Estimated by a model fitted to DFT

estimated HSE06 predicts that the Fe_In-S_O complex in bixbyite In2O3 (space group Ia-3) (remark: shallow levels aren't counted) has a E_C − ε(+3/+2) of 1.49 eV.

ML-predicted HSE06 predicts that an extra, interstitial Li atom paired with interstitial Li in α-quartz SiO2 (space group P3221) (remark: shallow levels aren't counted) has a +2/0 thermodynamic level (from VBM) of 4.97 eV.

estimated HSE06 predicts that an O_C substitution beside Cl substituting for C in 4H-SiC (remark: shallow levels aren't counted) has a position of the +5/+3 level above the VBM of 0.49 eV.

estimated r2SCAN predicts that Ba migration by the vacancy mechanism in ZrO2 (space group P21/c) (monoclinic, on Zr's site, paired with a vacancy of Zr, charge -6) has a rate-limiting migration barrier of 2.91 eV.

ML-HSE06 gives the 1NN complex of La substituting for Si with Be occupying one Si site in beta-Si3N4 (space group P63/m) (remark: shallow levels aren't counted) a ε(-1/-2) − E_V of 2.06 eV.

ML-predicted HSE06 gives Te in place of one O atom beside Sn substituting for Hf in monoclinic HfO2 (space group P21/c) (remark: shallow levels aren't counted) a +4/+2 charge-state transition energy above the VBM of 1.34 eV.

estimated HSE06 predicts that a complex of Ga in place of one Si atom and a vacant Si site in hafnon, HfSiO4 (remark: shallow levels aren't counted) has a -2/-5 ionization level above the VBM of 3.41 eV.

ML-estimated HSE06 predicts that N_i in charge state +1 in GaSb (space group F-43m) (zinc-blende) has a long-range migration barrier of 0.95 eV.